ZrNi/3C-SiC(100) Schottky junction by ML-r²SCAN => energy per unit interface area 1.42 J m⁻²